A fitted model's guesses for known or invented materials:

ML MoSi₂N₄ supported on Ru(112̄0) by ML-r2SCAN+rVV10 → rigid work of separation 0.86 J/m²
Cs₂PtCl₆(100) [Fm3̄m]/Na₃As(101̄1) [P6₃/mmc], coincidence cell 3 by ML-r2SCAN+rVV10 with HSE06 band edges → valence band offset of Cs₂PtCl₆ with respect to Na₃As -2.38 eV